Approximate values from a learned model for known or invented materials.

We ran ML-r²SCAN on ZnHgF4 (space group P-1, No. 2) and found that its static relative permittivity is 10.2.

We ran ML-r²SCAN+U and HSE06 on Ba2FeAg2O4 (space group P42/mnm) and found that its static relative permittivity is 14.6.

When Mg3Al4Bi6B2O21 (space group C2, No. 5) is calculated with ML-r²SCAN, the static relative permittivity is 24.4.

We ran ML-r²SCAN on Th4TaNb7O28 (space group C2/c, No. 15) and found that its static relative permittivity is 28.0.